- Au9CeMg3Zn14 in Pm: ML-r²SCAN formation energy from the elements -0.3 eV atom⁻¹
- GaSb (100)/Nb3Ga interface: ML-r²SCAN with HSE06 band edges (remark: this method failed a lab check) ΦBn 0.4 eV
- AuCaGa in C2/m: ML-r²SCAN plasma frequency 4.4 eV
- a-B0.42Hf0.39Y0.19O1.695: ML-r²SCAN+rVV10 (remark: a learned potential made the glass) formation energy -3.3 eV atom⁻¹
- As4S3Si2 in C2/c, at 300 K: ML-r²SCAN lattice thermal conductivity κl in the absence of isotopic disorder 6 W/m-K
- GaSb0.8125As0.1875/Al0.5625In0.4375Sb heterojunction grown on GaSb(001): ML-HSE06+SOC (remark: this method failed a lab check) VBO (GaAs0.1875Sb0.8125 relative to In0.4375Al0.5625Sb) 0.1 eV
- AlCsHgS5Zn2 in Cmmm: ML-r²SCAN+rVV10 formation energy from the elements -1.0 eV atom⁻¹
- amorphous Hf82Pb6Ti6Ge6 oxide: ML-r²SCAN (remark: a learned potential made the glass) static relative permittivity 19
- CoLi2NiO4 in C2/c: ML-r²SCAN+U effective mass of holes 2.7 m_0
- Bi2OS2 (001) [P4/nmm] deposited on WS2 (0001) [P63/mmc]: ML-r²SCAN+rVV10 with HSE06 band edges VBO (Bi2OS2 relative to WS2) -0.1 eV
- amorphous Ni84Al9Hf7 oxide: ML-r²SCAN+rVV10 (remark: a learned potential made the glass) modulus of elasticity 114 GPa
- O14RaTa8 in Pbam: ML-r²SCAN mean κ_lat at 300 K with no phonon–isotope scattering (r2SCAN phonon BTE) 10 W/m-K
- AsBa8Cr7F40 in P1: ML-r²SCAN+U (remark: without LO-TO splitting) highest optical phonon frequency at Γ 671 cm-1
- Ag2GeS4Sr in I222, (001)-oriented surface: ML-r²SCAN surface energy γ 0.3 J m⁻²
- FrCs2Ga3H6 in P1: ML-r²SCAN electron band mass 0.5 m_0
- AgCuGa2O4 in P-6m2, carbon atom occupying an oxygen lattice site (CO): ML-HSE (remark: further charges may be stable) ε(+1/0) − Ev 0.2 eV
- BiCaS2 in Pnma, (001)-oriented surface, from the bulk band edges: ML-HSE IP 5.7 eV
- Cd2HgO3 in R-3m, fluorine atom occupying an oxygen lattice site (FO): ML-r²SCAN with HSE06 band edges (remark: further charges may be stable) ε(+1/0) − Ev 1.3 eV
- Ge3S9SnSr2 in P21/m: ML-r²SCAN+rVV10 effective mass of holes 2.2 m_0
- CsI2LuO3S in P21/m: ML-HSE formation energy from the elements -2.0 eV atom⁻¹
- 2L-GaTe: ML-r²SCAN+rVV10 (remark: this method failed a lab check) energy per unit area required to separate the layers 0.23 J m⁻²
- Ge0.75Si0.25/Al0.75In0.25As heterojunction grown on Ge(110): ML-HSE06+SOC (remark: this method failed a lab check) CBO (In0.25Al0.75As relative to Si0.25Ge0.75) 0.1 eV
- copper(I) antimonide in Pmmn, neutral copper-site vacancy (VCu), Cu-rich: ML-r²SCAN formation energy -0.4 eV
- Ca2ClLaO4 in Pbcm: ML-r²SCAN+U formation energy from the elements -3.1 eV atom⁻¹